SnAl4O7 in No. 31, (100) surface, from the bulk band edges
functional: ML-HSE06
ionization energy: 6.9 eV